{"compound": "hexagonal WSe2(0001)/LiNaO2(0001) [P63/mmc] junction", "method": "ML-r2SCAN+rVV10 with HSE06 band edges", "valence offset (film less substrate) [eV]": -0.09}
{"compound": "Cmc21 Ca3Ti2O7(100) on P21/c La2Si2O7(011)", "method": "ML-r2SCAN+rVV10 with HSE06 band edges", "valence offset (film less substrate) [eV]": 0.58}
{"compound": "rhombohedral KPrS2(0001)/orthorhombic Ca3AsN(100) junction", "method": "ML-r2SCAN+rVV10 with HSE06 band edges", "remark": "4f levels left out", "valence offset (film less substrate) [eV]": -2.46}
{"compound": "orthorhombic Bi2TeO5(100)/orthorhombic BaSiO3(001) junction", "method": "ML-r2SCAN+rVV10 with HSE06 band edges", "valence offset (film less substrate) [eV]": 1.08}
{"compound": "orthorhombic CaB2O4(101)/rhombohedral Ga2O3(10-11) junction, fit 2", "method": "ML-r2SCAN+rVV10 with HSE06 band edges", "valence offset (film less substrate) [eV]": 0.20}
{"compound": "cubic CdS(110)/cubic Si(100) junction, fit 3", "method": "ML-r2SCAN+rVV10 with HSE06 band edges", "valence offset (film less substrate) [eV]": -1.40}
{"compound": "cubic RbI(110)/trigonal Ho2O2Se(0001) junction", "method": "ML-r2SCAN+rVV10 with HSE06 band edges", "remark": "4f levels left out", "valence offset (film less substrate) [eV]": -1.58}
{"compound": "cubic MgO(100)/cubic CrN(100) junction", "method": "ML-r2SCAN+rVV10 with HSE06 band edges", "valence offset (film less substrate) [eV]": -3.04}
{"compound": "tetragonal Ga2AsP(100) [zincblende (110)]/orthorhombic YAlO3(001) junction", "method": "ML-r2SCAN+rVV10 with HSE06 band edges", "valence offset (film less substrate) [eV]": 3.59}
{"compound": "R-3c IrF3(10-14) on 4H SiC(10-10), fit 3", "method": "ML-r2SCAN+rVV10 with HSE06 band edges", "valence offset (film less substrate) [eV]": 0.46}
{"compound": "P4/mmm K2PdCl4(001) on R-3c AlF3(01-12)", "method": "ML-r2SCAN+rVV10 with HSE06 band edges", "valence offset (film less substrate) [eV]": 7.02}
{"compound": "cubic NaBr(100)/hexagonal Al4SiC4(10-10) junction", "method": "ML-r2SCAN+rVV10 with HSE06 band edges", "valence offset (film less substrate) [eV]": -2.93}
{"compound": "cubic LiAlSi(110)/tetragonal ZnCN2(100) junction", "method": "ML-r2SCAN+rVV10 with HSE06 band edges", "valence offset (film less substrate) [eV]": 2.87}
{"compound": "R-3c AlF3(01-12) on R-3m Ge4As2Te7(0001)", "method": "ML-r2SCAN+rVV10 with HSE06 band edges", "valence offset (film less substrate) [eV]": -7.25}
{"compound": "tetragonal CoF2(100)/trigonal HfSe2(0001) junction, fit 2", "method": "ML-r2SCAN+rVV10 with HSE06 band edges", "valence offset (film less substrate) [eV]": -2.15}
{"compound": "cubic ZrO2(110)/cubic MgSe2(110) junction", "method": "ML-r2SCAN+rVV10 with HSE06 band edges", "valence offset (film less substrate) [eV]": -2.50}